Estimates from a network trained on simulations for materials that may not exist (not first-principles results).

Compound & Space group & System & Method & Remark & Result \\
\hline
LiSrBr$_3$ & C2/c & - & ML-DFT-HSE06 & - & predicted band-gap energy 5.73 eV \\
Cu$_2$CdSnTe$_4$ (101) on top of YScO$_3$ (001) & - & - & ML-r2SCAN+rVV10 & this method failed a lab check & work of interfacial separation 0.80 J/m² \\
W & Im-3m & dilute Ca solute & ML-DFT-r2SCAN & - & dissolution energy from the elemental solute 3.91 eV \\
Y$_4$Sb$_3$O & C2/m & - & ML-DFT-r2SCAN & - & predicted band-gap energy 0.00 eV \\
CrGeSe$_4$(001) slab & C2/m & - & ML-DFT-r2SCAN & - & work function φ 5.95 eV \\
Mg$_3$Mn$_3$(VO$_4$)$_4$ & R32 & - & ML-r2SCAN+U & - & E$_{form}$ -2.52 eV per atom \\
LuSc(BO$_3$)$_2$(11$\bar{2}$0) slab & R$\bar{3}$ & - & ML-DFT-r2SCAN & - & surface energy 1.16 J/m² \\
Zr3Hf on amorphous ZrO2 & - & - & ML-DFT-r2SCAN & a learned potential made the glass; this method failed a lab check & Φ$_m$,eff 3.71 eV \\